Output of a DFT surrogate for real and hypothetical materials (not simulated directly)

Within an ML model of a dielectric-dependent hybrid + SOC, the K<sub>0.5</sub>Na<sub>0.5</sub>Nb<sub>0.75</sub>Sb<sub>0.25</sub>O<sub>3</sub>/SrSnO<sub>3</sub> heterojunction grown on CaTiO<sub>3</sub>(001) (remark: this method failed a lab check) is found to have a conduction band offset of SrSnO<sub>3</sub> with respect to K<sub>0.5</sub>Na<sub>0.5</sub>Nb<sub>0.75</sub>Sb<sub>0.25</sub>O<sub>3</sub> of 0.97 eV.
Within ML-r²SCAN, an amorphous SiO<sub>2</sub>/HfO<sub>2</sub> stack with an oxide layer whose cations are 75% sodium and 25% molybdenum (remark: a learned potential made the glass; this method failed a lab check; the HfO2 is largely crystalline) is found to have a ΔV<sub>th</sub> of -1.397 V.